# Machine-learning estimates for materials that may not exist (not first-principles results)

With ML-DD-RSH-CAM, we obtain for W on N's site in Bi3As4H16NO8 in Pmn21 (remark: further charges may be stable) a (0/+) CTL above the VBM of 2.73 eV. With ML-r2SCAN+rVV10, we obtain for SSe2 in P2_1, monoclinic a conduction-band effective mass of 0.74 m_0.